Surrogate-model predictions

## MgO (space group Fm-3m), Pd migration by the interstitial mechanism, rock-salt, charge +1
ML-r2SCAN results
hopping barrier for long-range diffusion: 0.5 eV